# Predictions of a model fitted to DFT for real and hypothetical materials

With ML-r²SCAN+rVV10, we obtain for Cs2 Mg1 Te2 [P6₁, no. 169] an effective mass of holes of 2.61 m_e. Calculations on Ge1 Rh1 S1 [P2₁/c, no. 14] with ML-DFT (r2SCAN) yield an E_form of -0.61 eV per atom.